Estimates, from a fitted model

Columns: ML-estimated formation enthalpy [eV/atom]; ML-estimated Debye temperature Θ_D [K]; ML-estimated modulus of elasticity [GPa]
B2Sn2S7: -0.45 222 30.3
monoclinic Hf(SeO3)2 [P21/c]: -1.88 258 57
Mn16Yb7: -0.11 261 98
Eu3Ni2: -0.19 156 36.7
Ag3SbO4: -0.80 213 51
P2TeF14: -2.50 206 18.7
Mg(GaH4)2: 0.00 273 19.2
TeRu2: -0.12 252 139